Machine-learning estimates for known or invented materials.

Calculations on Hf5Ge2Bi2 in Cmce with ML-DFT (r2SCAN) yield a reflectance trough wavelength of 470 nm.